Machine-learning estimates, not calculations

Within ML-HSE06, Sn on Hf's site next to interstitial N in monoclinic HfO2 (space group P21/c) (remark: shallow levels aren't counted) is found to have a E_C − ε(+1/-1) of 3.13 eV. A scandium atom occupying a gallium site paired with yttrium replacing an indium atom in InGaZnO4 (space group P2/m) (an ordered alloy) was studied in estimated HSE06, where its binding energy of the complex formed via Sc_Ga(0) + Y_In(+1) → Sc_Ga–Y_In(+1) equals 0.06 eV. Within surrogate HSE06, the Mg_B-Cu_i pair in cubic BN is found to have a binding energy (positive if they attract) (Mg_B(-1) + Cu_i(-1) → Mg_B–Cu_i(-2)) of 0.32 eV. The first-neighbour pair formed by interstitial O and one Mg atom in place of a host Ga atom in alpha-GaN was studied in ML-HSE06, where its defect-pair binding energy for Mg_Ga(-1) + O_i(-2) → Mg_Ga–O_i(-3) equals -0.62 eV. Within estimated HSE06, a nearest-neighbor pair of a hydrogen atom at an interstitial site and a Ga_Zr substitution in HfZrO4 (space group Pc) (an ordered alloy) is found to have a binding energy (positive if they attract) (Ga_Zr(-1) + H_i(+1) → Ga_Zr–H_i(0)) of 0.6 eV. Interstitial W diffusion in Al2O3 (space group R-3c) (corundum, charge +1) was studied in ML-r2SCAN, where its kinetic barrier to long-range diffusion equals 2.8 eV. Within surrogate HSE06, Li on Zr's site next to interstitial Fe in monoclinic ZrO2 (space group P21/c) is found to have an energy released by the reaction Li_Zr(-3) + Fe_i(+1) → Li_Zr–Fe_i(-2) of 1.61 eV. Within ML-HSE06, the nearest-neighbour configuration of the Li interstitial and one O atom in place of a host Si atom in silicon is found to have a reaction energy gain for O_Si(-1) + Li_i(+1) → O_Si–Li_i(0) of 1.35 eV. Within estimated HSE06, the O interstitial immediately neighbouring the Si-on-Ga substitution in zinc-blende GaAs is found to have a binding energy (positive if they attract) (Si_Ga(+1) + O_i(0) → Si_Ga–O_i(+1)) of 0.32 eV. The Ti_Al-Cl_i complex in wurtzite AlN was studied in estimated HSE06, where its binding energy (positive if they attract) (Ti_Al(0) + Cl_i(-1) → Ti_Al–Cl_i(-1)) equals 0.95 eV. Li replacing an Y atom next to substitutional Ti on the Y sublattice in cubic Y2O3 (space group Ia-3) was studied in estimated HSE06 (remark: shallow levels aren't counted), where its transition level above valence band (+2/+1) equals 0.52 eV. Within surrogate HSE06, a single O vacancy and Ba on the Ge sublattice side by side in alpha-quartz GeO2 (space group P3121) is found to have a binding energy at E_F = the host's own trapped hole's level of 1.03 eV.